## Al2Sn(BO3)2F2 (I41/amd, no. 141)
ML-r2SCAN meta-GGA results
hole effective mass m_p*: 5.2 m_e

## BaNiRuGe2 (I-4m2)
ML-r2SCAN meta-GGA results
Drude plasma energy ħΩ_p: 3.27 eV

## Ta2Se/1L-MoSSe (Se side down)
ML-r2SCAN+rVV10 with HSE06 band edges results
remark: this method failed a lab check
electron injection barrier: 0.41 eV

## Nd2YTa2GaO12 (C2/c, no. 15)
ML-HSEsol results
remark: 4f levels left out
predicted band gap: 4.97 eV